Estimates, from a fitted model

For each compound: ML-estimated dielectric constant ε_∞; ML-estimated melting point [kelvin]; ML-estimated thermal conductivity k [W/(m K)]
FeYAsO: 12.1 1828 3.98
SnCl4 (C2/c): 2.92 294 1.18
Al4SiO8: 2.72 2072 8.8
AlNa2RbO3: 2.53 1286 1.63
SnTe0.97O0.03: 45.1 1023 2.79
Rb0.03Na0.97Cl: 2.32 1031 4.64
MnFeS2 (P-3m1): 8.7 1514 2.96
ZnZr0.62Ti0.38O3: 4.57 1771 2.64
Al0.12Ga0.38In0.5P0.96As0.04: 9.0 1329 7.4
AlErO3: 3.69 2190 6.7
HfCu2O4: 5.3 1793 3.51
Ba6Mn11RuO28: 5.2 1683 2.21
MnZn2O3: 4.08 1778 7.0
LiNbSiO5: 3.68 1516 3.26
RbSrF3 (Pm-3m): 1.96 1372 2.33
Mg3LuFeO6: 3.75 1974 5.5
Cr2Sm4GeO10: 4.49 2170 2.02
SrAg2SnSe4: 7.5 1111 0.494
Al2N3Tl: 5.6 1765 14.6
K6Rb2Se3S: 3.11 1041 1.57
Co3Mg2Cs7H17: 3.23 735 1.04
Nd2Ir2O8.9S0.1: 8.2 1522 2.84
Cu2ZnSnS2Se2: 8.1 1171 3.00
SnCaF6: 1.80 1172 4.03
Co0.46Ag0.54Fe2O4: 5.8 1526 3.92
Lu0.9Er0.1F3: 2.36 1460 2.91
ZnBr: 4.16 637 3.25
ReKGeO6: 3.64 1099 2.91
Mg4P2Se9: 5.6 1081 1.79
Al0.266Mn0.014In0.04Ga0.68N: 4.86 2099 19.7
Si2SnNCl9: 2.83 380 0.95
Al0.41In0.03Ga0.336B0.224N: 4.50 1931 8.9